Estimates, from a fitted model

# ML-estimated band gap [eV]
RbPPd2Se6, 1.67
SiTe₅Yb₆, 1.17
La₂Ge₀.₉₅Cu₀.₀₅I₂, 0.53
YBa₁.₆Mg₀.₄InTe₅, 1.32
MoS₀.₂₅O₁.₇₅, 1.45
PdSO, 1.34
SrTe₀.₁Se₀.₉, 3.69
SrY1.75Ho0.25O4, 5.54
YbGaH9C3Cl3, 3.09
cadmium silver silicide (Cd₂AgSi₃), 0.75
Y₄Se₃O₄, 1.86
Cd₄Te₆I₆O₁₃ [P1̄, triclinic], 3.16
Cs₃Bi₁.₈Sb₀.₂Br₉, 2.56
La₃In₀.₃Ga₀.₇CuSe₇, 1.83
KSmSiSe₄, 2.60
NaYbSe₁.₈S₀.₂, 1.90
LiZn₂P₂HO₈, 6.14
CoS2O7, 4.07
EuSb1.84Bi0.16S4, 1.12
gallium copper bromide (GaCuBr₄), 3.47
K₂CuGe₃Se₆, 1.66
vanadium copper sulfide (VCu₂S₄), 0.98
K₂.₆As₀.₉Se₀.₁ [Fm3̄m, cubic], 0.91
NiBi₁.₉Sb₀.₁Se₄, 0.38
Zn₂MoSO₇, 4.35
N0.7Si0.3C [P63mc], 5.04
Ga0.8In0.2As0.134Sb0.866, 0.55
silver indium tin sulfide (AgInSnS₄), 1.57
Cs₂WO₁.₈Cl₄.₂, 3.01
SrPd(IO₃)₄, 1.91
zinc beryllium selenide (Zn₀.₇₈Be₀.₂₂Se) [F4̄3m, cubic], 3.13
BaHgI₀.₀₈S₁.₉₂, 2.09